Estimates, from a fitted model

# ML-estimated cell parameter a [ångströms]
AlMg<sub>2</sub>Pr [Fm-3m, #225]: 7.77
Dy2Si0.96Ge0.04O4 [I4/mmm]: 10.02
Ca<sub>3</sub>Co<sub>11</sub>Ir<sub>4</sub> [P6/mmm, #191]: 5.498
Rh<sub>2</sub>Co<sub>12</sub>As<sub>7</sub> [P-6, #174]: 8.14
Li<sub>3</sub>MoBr<sub>6</sub> [P-31c, #163]: 7.11
CuEuO<sub>3</sub> [R-3c, #167]: 5.576
BCuSc₃Y [P6/mmm]: 7.06
Y<sub>0.51</sub>Yb<sub>0.49</sub>PO<sub>4</sub> [I4<sub>1</sub>/amd, #141]: 7.12
ReNBr4 [I4]: 9.68
Co<sub>3</sub>C<sub>5</sub>Se<sub>3</sub> [P6<sub>3</sub>/mmc, #194]: 5.102
SmGeAg [P-6m2, #187]: 6.301
Ba<sub>0.92</sub>Ni<sub>4</sub>Sb<sub>7.9</sub>Sn<sub>4.1</sub> [Im-3, #204]: 9.32
CsBaSeF [P4/nmm, #129]: 4.702
Cd<sub>0.92</sub>Fe<sub>0.08</sub>O [Fm-3m, #225]: 5.768
TbGd<sub>0.2</sub>La<sub>0.8</sub>Pt<sub>2</sub> [Fm-3m, #225]: 6.90
Ba3Ta6Ge4O26 [P-62m]: 8.17
MnAl2Cd6 [P-62m]: 8.73
NdV<sub>4</sub>Cu<sub>3</sub>O<sub>12</sub> [Im-3, #204]: 7.93
La<sub>0.5</sub>Sr<sub>0.5</sub>Fe<sub>0.89</sub>Ni<sub>0.11</sub>O<sub>3</sub> [R-3c, #167]: 4.389
TlZn<sub>2</sub>BO<sub>3</sub>F<sub>2</sub> [R32, #155]: 5.061
La<sub>2</sub>Os<sub>2</sub>O<sub>7</sub> [Fd-3m, #227]: 10.71
Li2.185Na2.185Cr0.89Sn0.24Se4 [P-3m1]: 7.19
Sr<sub>5</sub>Cu<sub>4</sub>ClF<sub>17</sub> [P-62m, #189]: 7.04
SmZnGa [P6<sub>3</sub>/mmc, #194]: 4.374